Estimates from a network trained on simulations for known or invented materials:

With ML-r²SCAN, we obtain for Zn₅Pd₄Pt₂Au (P2/m, #10) a volume-specific absorption cross-section σ_abs/V of a small sphere in H₂O (700–1350 nm) of 5.15 μm²/μm³.
Calculations on CaRh3Ga2 (P6/mmm) with ML-r²SCAN yield a volume-specific absorption cross-section σ_abs/V of a small sphere in H₂O (700–1350 nm) of 4.13 μm²/μm³.
Calculations on Mg8Cu6BiRh3 (Pm) with ML-r²SCAN yield a volume-specific absorption cross-section σ_abs/V of a small sphere in H₂O (700–1350 nm) of 4.41 μm²/μm³.
Calculations on Ra₃Sc₂Ge₄ (C2/m, #12) with ML-r²SCAN yield a volume-specific absorption cross-section σ_abs/V of a small sphere in H₂O (700–1350 nm) of 4.17 μm²/μm³.